orthorhombic In₁₃Mg₁₁ (Cmmm, No. 65)
functional: ML-r2SCAN
modulus of rigidity: 16 GPa